A fitted model's guesses for possibly hypothetical materials (not calculations):

| Crystal | Functional | Remark | Result |
|---|---|---|---|
| InAs/In$_{0.375}$Ga$_{0.625}$As$_{0.5625}$Sb$_{0.4375}$ heterojunction, pseudomorphic on GaSb(001) | ML-HSE06 + SOC | this method failed a lab check | VBM of InAs relative to In$_{0.375}$Ga$_{0.625}$As$_{0.5625}$Sb$_{0.4375}$ -0.36 eV |
| ZnSe0.9375Te0.0625/In0.4375Al0.3125Ga0.25As0.875Sb0.125 on In0.875Al0.125As(001) | ML-HSE06 + SOC | this method failed a lab check | VBM of ZnSe$_{0.9375}$Te$_{0.0625}$ relative to In$_{0.4375}$Al$_{0.3125}$Ga$_{0.25}$As$_{0.875}$Sb$_{0.125}$ -0.58 eV |
| Ga$_{0.375}$Al$_{0.625}$As/Al$_{0.8125}$In$_{0.1875}$P heterojunction, pseudomorphic on GaAs(001) | ML-HSE06 + SOC | this method failed a lab check | VBM of Al$_{0.625}$Ga$_{0.375}$As relative to In$_{0.1875}$Al$_{0.8125}$P 0.51 eV |
| AlSb$_{0.375}$As$_{0.625}$/Ga$_{0.0625}$Al$_{0.9375}$P heterojunction, pseudomorphic on InP(001) | ML-HSE06 + SOC | this method failed a lab check | VBM of AlAs$_{0.625}$Sb$_{0.375}$ relative to Al$_{0.9375}$Ga$_{0.0625}$P 0.53 eV |
| Cd0.6875Mg0.3125Te/GaSb on InAs(110) | ML-HSE06 + SOC | this method failed a lab check | VBM of Cd$_{0.6875}$Mg$_{0.3125}$Te relative to GaSb -0.78 eV |
| Al0.375Ga0.625As/InAs0.1875P0.8125 on GaAs(001) | ML-HSE06 + SOC | this method failed a lab check | VBM of Al$_{0.375}$Ga$_{0.625}$As relative to InAs$_{0.1875}$P$_{0.8125}$ -0.06 eV |
| Cd$_{0.5625}$Zn$_{0.4375}$Se/Hg$_{0.125}$Zn$_{0.875}$Se$_{0.1875}$Te$_{0.8125}$ heterojunction, pseudomorphic on AlP(001) | ML-HSE06 + SOC | this method failed a lab check | VBM of Zn$_{0.4375}$Cd$_{0.5625}$Se relative to Hg$_{0.125}$Zn$_{0.875}$Se$_{0.1875}$Te$_{0.8125}$ -1.04 eV |
| Ge$_{0.5}$Si$_{0.5}$/Ge$_{0.65625}$Si$_{0.34375}$ heterojunction, pseudomorphic on Si(001) | ML-HSE06 + SOC | this method failed a lab check | VBM of Si$_{0.5}$Ge$_{0.5}$ relative to Si$_{0.34375}$Ge$_{0.65625}$ -0.17 eV |